Approximate values from a learned model for real and hypothetical materials (not simulated directly)

* orthorhombic Ca$_2$ZnSnS$_4$(010) surface (#31): ML-r2SCAN+rVV10 E$_{vac}$ − E$_{VBM}$ 4.9 eV